We used a machine-learned model to estimate what the named method would give for every value below; these are not calculations or measurements. Some random noise has been added.

For the defect-pair binding energy (all species neutral, positive for attraction) for a defect pair in α-Al2O3 with Pt at a site normally held by Al next to a vacancy left by a missing Al atom, the ML-estimated HSE06 value is 2.5 eV.
We report the ML-estimated HSE06 pairwise binding energy for a complex of a substitutional F atom and the Co_C substitutional defect at nearest-neighbour separation in diamond (remark: all defects neutral) as 5.4 eV.
The ML-estimated HSE06 data give the complex binding energy (sum of the two neutral formation energies minus that of the neutral pair) for P substituting for O immediately neighbouring As substituting for Ce in fluorite CeO2 as 6.36 eV.
ML-estimated HSE06 puts the binding energy (separated minus paired, all defects neutral) for a defect pair in zinc-blende GaAs with a single Ta atom replacing Ga next to the Fe-on-Ga substitution at 0.56 eV.
The binding energy (separated minus paired, all defects neutral) that ML-estimated HSE06 assigns to a pair of adjacent defects in Si2N2O comprising the Hf interstitial and vanadium occupying one Si site is 2.94 eV.
Result for the nearest-neighbour pair of substitutional Pd on the Ti site and a single Si atom replacing O in anatase TiO2, ML-estimated HSE06 level, pair binding energy (neutral charge states, negative if unbound): about 4.0 eV.
At the ML-estimated HSE06 level, the defect binding energy (pair and separate parts all uncharged, positive means bound) for a pair of adjacent defects in cuprite Cu2O comprising an extra C atom between lattice sites and the H_i defect is 1.33 eV.
The ML-estimated HSE06 result for the pairwise binding energy of the 1NN complex of an adsorbed Sc atom with the B adatom in monolayer MoTe2 (remark: all defects neutral) is about 0.2 eV.
[ML-estimated HSE06] The neutral-pair binding energy (positive when the pair is more stable than its separate neutral parts) for vanadium at an interstitial site and Ge on the Ga sublattice on neighbouring sites in zinc-blende GaSb is about 0.25 eV.
For As on the O sublattice as a nearest neighbour of Se occupying one O site in hexagonal La2O3, the neutral-pair binding energy (positive when the pair is more stable than its separate neutral parts) at the ML-estimated HSE06 level of theory is about -1.1 eV.
Property: defect-pair binding energy (all species neutral, positive for attraction); system: a defect pair in orthorhombic Si2N2O with the F-on-O substitution next to substitutional Sr on the Si site; ML-estimated HSE06 value: about 6.4 eV.
The value we adopt for the ML-estimated HSE06 neutral-pair binding energy of the nearest-neighbour configuration of an interstitial Cr atom and the Ag_Al substitutional defect in α-Al2O3 is 6.2 eV.
Modelling a defect pair in wurtzite GaN with interstitial Cl next to a single Sc interstitial with ML-estimated HSE06, one finds that the pair binding strength (energy by which the neutral pair lies below its separate neutral constituents) is 3.1 eV.
The value we adopt for the ML-estimated HSE06 pair dissociation energy (energy needed to split the neutral pair into isolated neutral defects) of an interstitial Ta atom in the first coordination shell of interstitial vanadium in Si3N4 is about 1.8 eV.
